| Crystal | Space group | System | Functional | Remark | Result |
|---|---|---|---|---|---|
| WTa₆Sr₃Na₂SeO₂₄ | P2₁3 | - | ML-DFT-HSE06 | - | electronic dielectric constant 3.79 |
| C₄₄H₂₄N₄ | Cmmm | - | ML-r²SCAN+rVV10 | - | electron band mass 2.48 m_0 |
| GaLa₃O₆ | Cmc2₁ | (110)-oriented surface | ML-r²SCAN+rVV10 | - | VBM depth below vacuum 4.99 eV |
| V₂O₅(001) covered by Ag(111) | - | - | ML-r²SCAN+rVV10 | this method failed a lab check | ideal work of separation (W_sep) 0.81 J/m² |
| junction between Si₀.₁₂₅Ge₀.₈₇₅ and Si₀.₇₁₈₇₅Ge₀.₂₈₁₂₅, (001) orientation, at the in-plane lattice constant of GaAs | - | - | ML-HSE06+SOC | this method failed a lab check | ΔEv (Si₀.₁₂₅Ge₀.₈₇₅ relative to Si₀.₇₁₈₇₅Ge₀.₂₈₁₂₅) 0.36 eV |
| Mo₂LaCaO₈ | I4̄ | - | ML-r²SCAN+U | - | estimated band-gap energy 1.07 eV |
| Ga₅NbSc₇N₁₂ | Fm3̄m | - | ML-DFT-PBEsol | - | shear modulus μ 130 GPa |
| C₈H₈Br₂O | P2₁ | Se dopant on a H site, growth conditions giving the lowest defect formation energy | ML-r²SCAN with HSE06 band edges | further charges may be stable | formation energy with the Fermi level at midgap 1.94 eV |
| amorphous SiO₂/HfO₂ with a mixed-oxide dipole layer (50% B, 50% Sm) | - | - | ML-DFT-r2SCAN | a learned potential made the glass; this method failed a lab check; the HfO2 is largely crystalline | shift in threshold voltage -0.336 V |
| Si₃₆Ge₂₆Te₂₄S₁₄ glass | - | - | ML-r²SCAN+rVV10 | a learned potential made the glass | E 45.3 GPa |
| a-Sn₀.₅Si₀.₅O₁.₇₁N₀.₁₉/4H-SiC insulator-semiconductor interface | - | - | ML-r²SCAN with hybrid band edges | a learned potential made the glass; this method failed a lab check | ΔEc (Sn₀.₅Si₀.₅O₁.₇₁N₀.₁₉ relative to 4H-SiC) -0.38 eV |
| NiZrSiP | P4/nmm | - | ML-DFT-r2SCAN | - | ΔEf -0.93 eV per atom |